Approximate values from a learned model for known or invented materials (not simulated directly):

We ran ML-r2SCAN+rVV10 on a learned potential's paths on Co diffusion via vacancies in Co4 Dy2 O1 in I4/mmm, No. 139 (ion charge: 2, path: the easiest) and found that its migration energy ΔE_m is 1.14 eV. When Co3 Sc2 Sn2 in R3m, No. 160 is calculated with ML-r²SCAN, the bulk modulus K is 105 GPa. We ran ML-r2SCAN+rVV10 on As2 P2 S7 in P2₁/c, No. 14 (temperature: 300 K) and found that its k_L (no isotope scattering) is 1.00 W/(m K). When Ba0.5Sr0.5TiO3/KTaO3 on AgNbO3(001) is calculated with an ML model of a dielectric-dependent hybrid + SOC (remark: this method failed a lab check), the conduction band offset ΔE_c (positive if lower in the first layer) is 0.04 eV. We ran ML-HSE06 on ordered Hg₀.₂₅Cd₀.₅Mg₀.₂₅Sb in P2₁, No. 4 and found that its E_f is -0.14 eV atom⁻¹. When Mg2 Mn1 N4 W1 in P2₁, No. 4 is calculated with ML-r²SCAN, the shear modulus is 54 GPa. We ran ML-r²SCAN on amorphous indium silicon gallium oxide (Si/(In+Si+Ga) = 0.16, Ga/(In+Si+Ga) = 0.09) (remark: a learned potential made the glass) and found that its dielectric constant κ (static) is 13.8. When two-layer PdBi₂Se₄ is calculated with ML-r2SCAN+rVV10 (remark: this method failed a lab check), the energy per unit area required to separate the layers is 0.385 J/m².